# Learned estimates of DFT results for real and hypothetical materials (not first-principles results)

| crystal | symmetry | case | functional | remark | result |
|---|---|---|---|---|---|
| Hf3 O12 Sc4 | P1 | interstitial Cu (Cu(i)) | an ML model of the study of a defect (r2SCAN, against HSE06's band edges) | further charges may be stable | ΔH_f of the defect at E_F = E_VBM + E_g/2 in its most favorable growth limit 2.82 eV |
| molybdenum sulfoselenide | P-6m2 | interstitial H (H(i)) | ML-DD-RSH-CAM | further charges may be stable | (0/1+) level relative to the valence band maximum 0.91 eV |
| Ta2C(10-10) grown on Nd2O2S(01-11) | - | - | ML-r2SCAN+rVV10 | this method failed a lab check | interfacial work of separation 2.08 J m⁻² |
| Ga(010) on LiGaO2(010) (β-NaFeO2 structure) | - | - | ML-r2SCAN+rVV10 with HSE06 band edges | - | electron Schottky barrier 1.36 eV |
| Li2Ca2MgGe2Te6 | R3m | - | ML-r2SCAN | - | predicted band-gap energy 1.38 eV |
| Ge1 K3 Te3 | P2_1/c | - | ML-G0W0 with spin-orbit coupling | - | predicted band-gap energy 2.64 eV |
| magnesium metastannate | C2/c | Mg(i) diffusion, ion charge: 2, path: the easiest | ML-HSE06 on a learned potential's paths | - | migration energy 1.30 eV |
| Cr1 Ni1 O12 P3 Ti1 | R3c | - | ML-r2SCAN+U | - | shear modulus 67 GPa |